Machine-learning estimates, not calculations

We ran ML-predicted HSE06 on Al on Si's site next to As on C's site in 4H-SiC and found that its binding energy when E_F lies at the conduction band's bottom is 0.53 eV.
We ran estimated HSE06 on a nearest-neighbor pair of sodium on the gallium site and lanthanum substituting for gallium in InGaZnO4 [P2/m] (an ordered alloy) and found that its complex binding energy for total charge -2 is 0.16 eV.